This document contains no calculations or measurements, only machine-learned estimates of what each named method would give. Some random noise has been added.

Method: surrogate r2SCAN; property: interface segregation energy (lowest-energy interface site minus semiconductor bulk site); structure: interstitial B at the buried interface of Mo3Si-covered Si(110) (remark: an idealized interface); value: -3.7 eV.
With the surrogate r2SCAN+rVV10 functional, the relaxed separation work (lower of the values for leaving the impurity on the film or on the substrate) for the Tl(0001)/ζ-Fe2N-type Mo2C(110) interface with H at 3.3 atoms per nm² (remark: this method has passed no lab check, and failed one on pairs that react) works out to 1.7 J/m².
Density functional theory with surrogate HSE06 puts the neutral-pair binding energy (positive when the pair is more stable than its separate neutral parts) for the nearest-neighbour configuration of In on the B sublattice and an interstitial Cl atom in BN (P63/mmc) at 1.8 eV.
In the case of the nearest-neighbour configuration of the Li interstitial and the Fe_i defect in SiGe, ordered as zinc blende (the real alloy is random) (remark: all defects neutral), the defect-pair binding energy from surrogate HSE06 is 0.8 eV.
[surrogate HSE06] The trap binding energy (last interstitial only, all species neutral, positive if trapped) for silicon containing an extra Cr atom between lattice sites attached to the In3V cluster is 1.6 eV.
Based on surrogate HSE06, the pairing energy (isolated neutral defects minus neutral pair, positive if bound) for a single Mn interstitial next to one Cl atom in place of a host Te atom in CdTe (F-43m) is estimated at about 0.5 eV.
Density functional theory with surrogate r2SCAN+rVV10 puts the relaxed film-substrate work of separation for In(101) deposited over P at an areal density of 6.6 nm^-2 on TiN(110) (rock salt structure) (remark: this method has passed no lab check, and failed one on pairs that react) at about 1.2 J/m2.
Note that the surrogate HSE06 binding energy (drop in energy from two distant neutral defects to one neutral pair) for a single Ti interstitial next to the Br-on-O substitution in tetragonal SrTiO3 is 0.0 eV.
